Estimated by a model fitted to DFT

- polar orthorhombic HfO2, first-neighbour pair formed by a single Ti atom replacing Hf and the Fe-on-Hf substitution: surrogate HSE06 complex binding energy, Fe_Hf(0) + Ti_Hf(0) → Fe_Hf–Ti_Hf(0) 0.16 eV
- 4H-SiC, Ta at a site normally held by Si with the Ge-on-Si substitution as its nearest neighbour: ML-HSE06 binding energy (positive if they attract) (Ge_Si(0) + Ta_Si(+1) → Ge_Si–Ta_Si(+1)) -0.02 eV